Estimated by a model fitted to DFT

We ran ML-predicted HSE06 on the nearest-neighbour configuration of Be substituting for Sn and one Mo atom in place of a host Sn atom in rutile SnO2 (remark: shallow levels aren't counted) and found that its E_C − ε(+1/0) is 2.18 eV.